Machine-learning estimates, not calculations

Q: What does surrogate r2SCAN+rVV10 give for the Fm-3m Pt (100)/R-3m NaLuS$_2$ (0001) interface (remark: this method failed a lab check: work of separation)?
A: The work of interfacial separation is 0.66 J m⁻².

Task: estimate the surrogate r2SCAN+rVV10 result for Al$_3$Sc (111) in contact with scheelite-structured CaMoO$_4$ (112) (remark: this method failed a lab check: a work of adhesion's change between two substrates).
Answer: work of separation (WoS) 0.94 J m⁻²

Task: estimate the surrogate r2SCAN+rVV10 result for the P2$_1$2$_1$2$_1$ BeO$_2$H$_2$ (001)/P-3m1 Tm$_2$O$_2$S (0001) interface.
Answer: work of interfacial separation 0.9 J m⁻²

Q: What does surrogate r2SCAN+rVV10 give for the R-3c LaAlO$_3$ (11-20)/R-3m RbHoO$_2$ (10-14) interface?
A: The work of interfacial separation is 1.09 J m⁻².

Task: estimate the surrogate r2SCAN+rVV10 result for I4/mmm BaO2(001) on R-3m YOF(0001).
Answer: work of interfacial separation 0.39 J m⁻²

Q: What does surrogate r2SCAN+rVV10 give for the Pm-3m Ti$_3$InN (100)/Pm-3m HfRu (100) interface?
A: The work of interfacial separation is 4.4 J m⁻².

Task: estimate the surrogate r2SCAN+rVV10 result for Fm-3m ScAs(100) on P63/mmc Tc(0001).
Answer: work of interfacial separation 2.69 J m⁻²

Q: What does surrogate r2SCAN+rVV10 give for P63/mmc Os(10-11) on Fm-3m HoTe(100)?
A: The work of interfacial separation is 2.7 J m⁻².

Q: What does surrogate r2SCAN+rVV10 give for the Pnma SrHfO$_3$ (010)/Cmc2$_1$ Cs$_2$Se$_3$ (010) interface?
A: The work of interfacial separation is 0.62 J m⁻².

Q: What does surrogate r2SCAN+rVV10 give for the P2$_1$/c Pd$_7$Se$_2$ (001)/Fm-3m Th (100) interface?
A: The work of interfacial separation is 4.08 J m⁻².

Q: What does surrogate r2SCAN+rVV10 give for Pm-3m TaIr3(110) on R-3m KLuS2(10-14) (remark: this method failed a lab check: work of separation)?
A: The work of interfacial separation is 2.12 J m⁻².

Task: estimate the surrogate r2SCAN+rVV10 result for Pnma PtSi(100) on Cmcm ZrSi2(010).
Answer: work of interfacial separation 3.63 J m⁻²

Task: estimate the surrogate r2SCAN+rVV10 result for the Fm-3m Pt (111)/R-3c GaF$_3$ (10-14) interface (remark: this method failed a lab check: work of separation).
Answer: work of interfacial separation 0.61 J m⁻²

Q: What does surrogate r2SCAN+rVV10 give for the P-6m2 MoP (10-11)/R-3m MoB$_2$ (10-14) interface?
A: The work of interfacial separation is 3.25 J m⁻².

Task: estimate the surrogate r2SCAN+rVV10 result for Fd-3m MgCu2(111) on P63/mmc Ta3AlC2(0001).
Answer: work of interfacial separation 4.1 J m⁻²

Q: What does surrogate r2SCAN+rVV10 give for Fm-3m SnF3(110) on Fd-3m ZnGa2O4(110)?
A: The work of interfacial separation is 1.14 J m⁻².